the thallium silver mercury fluoride TlAgHg2F12 (space group P3m1) (at 300 K) was studied in ML-DFT (r2SCAN), where its lattice thermal conductivity equals 1.0 W m-1 K-1. the titanium tin oxide Ti3SnO8 (space group P-43m) (at 300 K) was studied in ML-DFT (r2SCAN), where its lattice thermal conductivity equals 3.1 W m-1 K-1.